A fitted model's guesses for known or invented materials (not simulated directly).

Hf2CrMn8Al (Cm); ML-r2SCAN meta-GGA; longitudinal sound speed: 4.6 km/s
Sm3CdIn3Ge2 (P-62m); ML-r2SCAN meta-GGA; formation energy with spin-orbit coupling: -0.7 eV/atom
Ca10Sc5Sb15Ir12Pt8 (P-4m2); ML-r2SCAN meta-GGA; colour CIELAB (L*): 72
Ta4NiRuC (F-43m); ML-r2SCAN meta-GGA; states at Fermi level: 0.7 per eV per atom
Au8Zn3Ga2 (Cmmm); ML-r2SCAN meta-GGA; interband ε2 (1.25 eV): 30
SrBiTi(PO4)3 (R3c); ML-r2SCAN meta-GGA; Poisson ratio: 0.34
VRhLa2 (P4/nmm); ML-r2SCAN meta-GGA; log moment slope with log volume: 1.6
Ba3GaO (C2/m); ML-r²SCAN+rVV10; states at Fermi level: 0.51 per eV per atom
Ca3PtMg3 (C2/m), (20-1) surface; ML-r2SCAN meta-GGA; tensile surface stress averaged over directions: 0.4 N/m
Cr4Mo9Pd9Rh2 (F-43m); ML-r2SCAN meta-GGA; density: 10 g/cm³
In0.125Al0.6875Ga0.1875N/Al0.9375In0.0625N interface, (0001) orientation, at the in-plane lattice constant of GaN; ML-HSE06+SOC; predicted second layer's gap: 4.8 eV
KSr2Ca3Ni3Sb6Ir4 (P-3m1); ML-r²SCAN+rVV10; resistivity times mean free path along best axis: 17 ×10⁻¹⁶ Ω m²
Sc2NiPt (Fm-3m); ML-r2SCAN meta-GGA; predicted band gap with spin-orbit coupling: 0.0 eV
Rb4NaTl3Br8 (R-3m); ML-r²SCAN+rVV10 shifted to the HSE06 gap; birefringence at 589 nm: 0.010
AuC10N4H4S4Cl2 (P-1); ML-r²SCAN+rVV10; vibrational free energy (1000 K): -84 meV/atom
Bi2MgTiO6 (R3); ML-r2SCAN meta-GGA; electron polaron binding: 170 meV